# Approximate values from a learned model for possibly hypothetical materials

Within ML-r²SCAN+rVV10, the (10-14) surface of Ca4N2HI (R-3m) is found to have an ionization energy of 3.81 eV. Within ML-r²SCAN+rVV10, a Si₃As₂P₂(101) slab (Pmm2, orthorhombic) is found to have an ionization energy of 5.26 eV. The (221) surface of VO(AsO4) (C2) was studied in ML-DFT (r2SCAN), where its ionization energy equals 8.36 eV. Within ML-DFT (r2SCAN), a K₂ScNbAg₂Se₈(001) slab (Pm, monoclinic) is found to have an ionization energy of 4.09 eV.